Estimates for ideal, clean interfaces

At the surrogate r²SCAN+rVV10 level, a hexagonal AuSn(10-11)/fluorite-type DyH2(111) stack shows a work of separation of 1.7 J/m².
According to surrogate r²SCAN+rVV10, a cubic La2O3(110)/cubic AlP(110) stack has a work of separation of 2 J/m².
At the surrogate r²SCAN+rVV10 level, Sc(0001) on a Zr-ended Zr2SnC(0001) substrate (remark: this method has passed no lab check, and failed one on pairs that react) shows a work of separation of 3 J/m².
At the surrogate r²SCAN+rVV10 level, a hexagonal InGaO3(0001)/orthorhombic Ag2SO4(001) stack shows a work of separation of 0.6 J/m².
At the surrogate r²SCAN+rVV10 level, a L21 Co2FeGa(100)/cubic TbHg(110) stack shows a work of separation of 3.1 J/m².
At the surrogate r²SCAN+rVV10 level, Sb(0001) on B-ended MoB2(0001) (rhombohedral MoB2 structure) (remark: this method has passed no lab check, and failed one on pairs that react) shows a work of separation of 0.8 J/m².
At the surrogate r²SCAN+rVV10 level, a hexagonal Re(0001)/cubic TiIr3(111) stack shows a work of separation of 6.4 J/m².
According to surrogate r²SCAN+rVV10, a hexagonal ZrNi3(0001)/cubic Si(100) stack (remark: this method failed a lab check: work of separation) has a work of separation of 3.4 J/m².
According to surrogate r²SCAN+rVV10, a L21 Co2MnSn(100)/B27-TiB(101) stack has a work of separation of 5 J/m².
At the surrogate r²SCAN+rVV10 level, a bcc Na(110)/cubic Ir3Ge7(100) stack shows a work of separation of 1.4 J/m².
At the surrogate r²SCAN+rVV10 level, Pm-3m HfRu(110) on Pnma GdScO3(001) (remark: this method failed a lab check: work of separation) shows a work of separation of 2.8 J/m².
According to surrogate r²SCAN+rVV10, a fluorite-type PrH2(110)/tetragonal CuAu(110) stack has a work of separation of 1.9 J/m².